Surrogate-model predictions:

When V(110)/rutile-structured RuO₂(110) is calculated with ML-r²SCAN+rVV10 (remark: this method failed a lab check), the interfacial work of separation is 5.37 J/m².